ML estimates for real and hypothetical materials:

junction between AgTaO$_3$ and Ba$_x$Ca$_{1-x}$SnO$_3$ (x = 0.5) on AgNbO$_3$(001) by an ML model of a dielectric-dependent hybrid + spin-orbit coupling (remark: this method failed a lab check) => electron barrier from the first layer into the second -0.10 eV
junction between Ba$_{0.5}$Pb$_{0.5}$Sn$_{0.75}$Ti$_{0.25}$O$_3$ and LaAl$_x$Lu$_{1-x}$O$_3$ (x = 0.5) on PrScO$_3$(001) by an ML model of a dielectric-dependent hybrid + spin-orbit coupling (remark: this method failed a lab check) => electron barrier from the first layer into the second 2.55 eV
junction between Ba$_x$Sr$_{1-x}$TiO$_3$ (x = 0.5) and KNbO$_3$ on NaNb$_{0.75}$Sb$_{0.25}$O$_3$(001) by an ML model of a dielectric-dependent hybrid + spin-orbit coupling (remark: this method failed a lab check) => electron barrier from the first layer into the second -0.65 eV
SrSnO3/PbHfO3 on PbZr0.75Sn0.25O3(001) by an ML model of a dielectric-dependent hybrid + spin-orbit coupling (remark: this method failed a lab check) => electron barrier from the first layer into the second 0.79 eV
junction between β-Al$_{0.75}$In$_{0.5}$Ga$_{0.75}$O$_3$ and β-Al$_{1.5}$In$_{0.25}$Ga$_{0.25}$O$_3$ on β-AlIn$_{0.25}$Ga$_{0.75}$O$_3$(001) by an ML model of a dielectric-dependent hybrid + spin-orbit coupling (remark: this method failed a lab check) => electron barrier from the first layer into the second 0.87 eV
junction between BiGaO$_3$ and Sr$_{0.5}$Pb$_{0.5}$Sn$_{0.75}$Ge$_{0.25}$O$_3$ on LSAT(001) by an ML model of a dielectric-dependent hybrid + spin-orbit coupling (remark: this method failed a lab check) => electron barrier from the first layer into the second -0.65 eV
junction between KNbO$_3$ and Ba$_{0.5}$Sr$_{0.5}$Zr$_{0.25}$Sn$_{0.75}$O$_3$ on Ba$_{0.5}$Sr$_{0.5}$Zr$_{0.25}$Sn$_{0.75}$O$_3$(001) by an ML model of a dielectric-dependent hybrid + spin-orbit coupling (remark: this method failed a lab check) => electron barrier from the first layer into the second 1.62 eV
junction between BiGaO$_3$ and BaTiO$_3$ on LaInO$_3$(001) by an ML model of a dielectric-dependent hybrid + spin-orbit coupling (remark: this method failed a lab check) => electron barrier from the first layer into the second -0.25 eV
YAl0.5Sc0.5O3/BiAl0.25Sc0.75O3 on AgTaO3(001) by an ML model of a dielectric-dependent hybrid + spin-orbit coupling (remark: this method failed a lab check) => electron barrier from the first layer into the second -2.25 eV
junction between β-Al$_{1.25}$In$_{0.25}$Ga$_{0.5}$O$_3$ and β-Al$_{0.5}$In$_{0.25}$Ga$_{1.25}$O$_3$ on β-Ga$_2$O$_3$(−201) by an ML model of a dielectric-dependent hybrid + spin-orbit coupling (remark: this method failed a lab check) => electron barrier from the first layer into the second -0.49 eV
junction between PbHfO$_3$ and Ca$_x$Pb$_{1-x}$HfO$_3$ (x = 0.5) on LaInO$_3$(001) by an ML model of a dielectric-dependent hybrid + spin-orbit coupling (remark: this method failed a lab check) => electron barrier from the first layer into the second 1.22 eV
junction between LaAl$_x$Sc$_{1-x}$O$_3$ (x = 0.5) and Sr$_x$Ca$_{1-x}$SnO$_3$ (x = 0.5) on Ba$_{0.5}$Sr$_{0.5}$TiO$_3$(001) by an ML model of a dielectric-dependent hybrid + spin-orbit coupling (remark: this method failed a lab check) => electron barrier from the first layer into the second -2.33 eV
junction between LaScO$_3$ and BiInO$_3$ on BaTiO$_3$(001) by an ML model of a dielectric-dependent hybrid + spin-orbit coupling (remark: this method failed a lab check) => electron barrier from the first layer into the second -1.84 eV
junction between β-(Al$_x$Ga$_{1-x}$)$_2$O$_3$ (x = 0.125) and β-Ga$_2$O$_3$ on β-In$_{0.25}$Ga$_{1.75}$O$_3$(010) by an ML model of a dielectric-dependent hybrid + spin-orbit coupling (remark: this method failed a lab check) => electron barrier from the first layer into the second -0.22 eV
junction between Ba$_{0.5}$Pb$_{0.5}$Hf$_{0.25}$Sn$_{0.75}$O$_3$ and AgTaO$_3$ on BaSnO$_3$(001) by an ML model of a dielectric-dependent hybrid + spin-orbit coupling (remark: this method failed a lab check) => electron barrier from the first layer into the second -0.60 eV
β-In0.25Ga1.75O3/β-AlGaO3 on β-AlIn0.5Ga0.5O3(010) by an ML model of a dielectric-dependent hybrid + spin-orbit coupling (remark: this method failed a lab check) => electron barrier from the first layer into the second 1.24 eV
junction between β-AlIn$_x$Ga$_{1-x}$O$_3$ (x = 0.25) and β-Ga$_2$O$_3$ on β-Al$_{1.25}$In$_{0.5}$Ga$_{0.25}$O$_3$(−201) by an ML model of a dielectric-dependent hybrid + spin-orbit coupling (remark: this method failed a lab check) => electron barrier from the first layer into the second -0.65 eV
La0.5Y0.5ScO3/Sr0.5Ca0.5HfO3 on SrTiO3(001) by an ML model of a dielectric-dependent hybrid + spin-orbit coupling (remark: this method failed a lab check) => electron barrier from the first layer into the second -0.46 eV
junction between NaTa$_x$Sb$_{1-x}$O$_3$ (x = 0.25) and BaTi$_x$Ge$_{1-x}$O$_3$ (x = 0.75) on Ba$_{0.5}$Ca$_{0.5}$GeO$_3$(001) by an ML model of a dielectric-dependent hybrid + spin-orbit coupling (remark: this method failed a lab check) => electron barrier from the first layer into the second -0.26 eV
junction between β-Al$_{0.5}$In$_{0.25}$Ga$_{1.25}$O$_3$ and β-(Al$_x$Ga$_{1-x}$)$_2$O$_3$ (x = 0.375) on β-Al$_{0.25}$Ga$_{1.75}$O$_3$(001) by an ML model of a dielectric-dependent hybrid + spin-orbit coupling (remark: this method failed a lab check) => electron barrier from the first layer into the second 0.47 eV
junction between Ba$_x$Sr$_{1-x}$TiO$_3$ (x = 0.5) and K$_x$Na$_{1-x}$SbO$_3$ (x = 0.5) on PbSnO$_3$(001) by an ML model of a dielectric-dependent hybrid + spin-orbit coupling (remark: this method failed a lab check) => electron barrier from the first layer into the second -1.91 eV
Ca0.5Pb0.5ZrO3/SrSn0.5Ti0.5O3 on SrZr0.75Sn0.25O3(001) by an ML model of a dielectric-dependent hybrid + spin-orbit coupling (remark: this method failed a lab check) => electron barrier from the first layer into the second -0.64 eV
junction between β-(Al$_x$Ga$_{1-x}$)$_2$O$_3$ (x = 0.375) and β-AlGaO$_3$ on β-Ga$_2$O$_3$(010) by an ML model of a dielectric-dependent hybrid + spin-orbit coupling (remark: this method failed a lab check) => electron barrier from the first layer into the second 0.31 eV
junction between β-AlGaO$_3$ and β-Al$_{0.25}$Sc$_{0.25}$Ga$_{1.5}$O$_3$ on β-Al$_{0.75}$Ga$_{1.25}$O$_3$(001) by an ML model of a dielectric-dependent hybrid + spin-orbit coupling (remark: this method failed a lab check) => electron barrier from the first layer into the second -0.55 eV
Ca0.5Pb0.5TiO3/PbHfO3 on CaZrO3(001) by an ML model of a dielectric-dependent hybrid + spin-orbit coupling (remark: this method failed a lab check) => electron barrier from the first layer into the second 0.39 eV
junction between La$_{0.5}$Y$_{0.5}$Al$_{0.25}$Sc$_{0.75}$O$_3$ and LaScO$_3$ on Ba$_{0.5}$Sr$_{0.5}$Hf$_{0.25}$Sn$_{0.75}$O$_3$(001) by an ML model of a dielectric-dependent hybrid + spin-orbit coupling (remark: this method failed a lab check) => electron barrier from the first layer into the second -0.09 eV
junction between LaAlO$_3$ and LaAl$_x$Sc$_{1-x}$O$_3$ (x = 0.5) on SrTiO$_3$(001) by an ML model of a dielectric-dependent hybrid + spin-orbit coupling (remark: this method failed a lab check) => electron barrier from the first layer into the second 0.87 eV
junction between Ba$_{0.5}$Sr$_{0.5}$Zr$_{0.25}$Hf$_{0.75}$O$_3$ and PbZr$_x$Ti$_{1-x}$O$_3$ (x = 0.25) on KTaO$_3$(001) by an ML model of a dielectric-dependent hybrid + spin-orbit coupling (remark: this method failed a lab check) => electron barrier from the first layer into the second -1.99 eV
junction between Sr$_x$Pb$_{1-x}$TiO$_3$ (x = 0.5) and SrHfO$_3$ on K$_{0.5}$Na$_{0.5}$NbO$_3$(001) by an ML model of a dielectric-dependent hybrid + spin-orbit coupling (remark: this method failed a lab check) => electron barrier from the first layer into the second 2.28 eV
junction between PbSnO$_3$ and Ba$_x$Sr$_{1-x}$GeO$_3$ (x = 0.5) on KTa$_{0.5}$Nb$_{0.5}$O$_3$(001) by an ML model of a dielectric-dependent hybrid + spin-orbit coupling (remark: this method failed a lab check) => electron barrier from the first layer into the second -1.90 eV
NaNbO3/BiAl0.25Sc0.75O3 on Sr0.5Pb0.5TiO3(001) by an ML model of a dielectric-dependent hybrid + spin-orbit coupling (remark: this method failed a lab check) => electron barrier from the first layer into the second 0.91 eV
junction between Ba$_x$Sr$_{1-x}$TiO$_3$ (x = 0.5) and BaSnO$_3$ on NdScO$_3$(001) by an ML model of a dielectric-dependent hybrid + spin-orbit coupling (remark: this method failed a lab check) => electron barrier from the first layer into the second -0.52 eV